Surrogate-model predictions

Compound & Theory & Remark & Work of separation [J m-2] \\
\hline
KF(100) [Fm$\bar{3}$m]/Y$_3$TaO$_7$(010) [C222$_1$] interface & estimated r2SCAN+rVV10 & - & 0.61 \\
Ta(100) [Im$\bar{3}$m]/Y$_2$Ge$_2$O$_7$(001) [P4$_3$2$_1$2] interface & estimated r2SCAN+rVV10 & this method failed a lab check: work of separation & 2.96 \\
CuAu(001) [P4/mmm]/W$_2$B(101) [I4/mcm] interface & estimated r2SCAN+rVV10 & - & 4.56 \\
Cu(100) [Fm$\bar{3}$m]/Sr(0001) [P6$_3$/mmc] interface & estimated r2SCAN+rVV10 & - & 1.93 \\
Imma BaAg2(011) on Pmmn Ag3Sn(021) & estimated r2SCAN+rVV10 & - & 1.41 \\
Fe$_3$O$_4$(100) [Fd$\bar{3}$m]/In(001) [I4/mmm] interface & estimated r2SCAN+rVV10 & - & 0.89 \\
Pmmn RuB2(001) on P42/mnm MgH2(110) & estimated r2SCAN+rVV10 & this method failed a lab check: work of separation & 2.3 \\
P63/mmc WSe2(0001) on Fm-3m Tl2PtCl6(111) & estimated r2SCAN+rVV10 & - & 0.33 \\
Ta$_5$N$_6$(0001) [P6$_3$/mcm]/Sc$_3$InN(100) [Pm$\bar{3}$m] interface & estimated r2SCAN+rVV10 & - & 2.19 \\
Fd-3m Co3O4(100) on F-43m ZnSe(100) & estimated r2SCAN+rVV10 & - & 1.73 \\
Cd(0001) [P6$_3$/mmc]/Ti$_8$C$_5$(0001) [R$\bar{3}$m] interface & estimated r2SCAN+rVV10 & - & 3.19 \\
MgPd(110) [Pm$\bar{3}$m]/NdScO$_3$(100) [Pnma] interface & estimated r2SCAN+rVV10 & this method failed a lab check: work of separation & 1.55 \\